{"formula": "a-Si₀.₇₈B₀.₁₅P₀.₀₇O₁.₉₆", "xc": "ML-r2SCAN with HSE06's shift", "remark": "a learned potential made the glass; this method failed a lab check", "estimated E_Tauc [eV]": 8.13}
{"formula": "amorphous Hf62Zr24Mg14 oxide", "xc": "ML-r2SCAN with HSE06's shift", "remark": "a learned potential made the glass; this method failed a lab check", "estimated E_Tauc [eV]": 5.35}
{"formula": "a-Ge₀.₄₅S₀.₃₇Te₀.₁₈", "xc": "ML-r2SCAN with HSE06's shift", "remark": "a learned potential made the glass; this method failed a lab check", "estimated E_Tauc [eV]": 0.81}
{"formula": "amorphous silicon aluminum calcium oxynitride (Si₀.₅₄Al₀.₂₉Ca₀.₁₇O₀.₉₈₈N₀.₄₆₅)", "xc": "ML-r2SCAN with HSE06's shift", "remark": "a learned potential made the glass; this method failed a lab check", "estimated E_Tauc [eV]": 5.37}
{"formula": "a-Ta₀.₈₇Bi₀.₁₃O₂.₃₇", "xc": "ML-r2SCAN with HSE06's shift", "remark": "a learned potential made the glass; this method failed a lab check", "estimated E_Tauc [eV]": 4.49}
{"formula": "amorphous Ag77Ga19Zr4 oxide", "xc": "ML-r2SCAN with HSE06's shift", "remark": "a learned potential made the glass; this method failed a lab check", "estimated E_Tauc [eV]": 2.03}
{"formula": "amorphous aluminum hafnium silicon oxynitride (Al₀.₄₅Hf₀.₃₉Si₀.₁₆O₁.₄₉₇N₀.₁₈₅)", "xc": "ML-r2SCAN with HSE06's shift", "remark": "a learned potential made the glass; this method failed a lab check", "estimated E_Tauc [eV]": 4.90}
{"formula": "amorphous silicon magnesium oxynitride (Si₀.₆₉Mg₀.₃₁O₁.₂₅N₀.₂₉₃)", "xc": "ML-r2SCAN with HSE06's shift", "remark": "a learned potential made the glass; this method failed a lab check", "estimated E_Tauc [eV]": 5.64}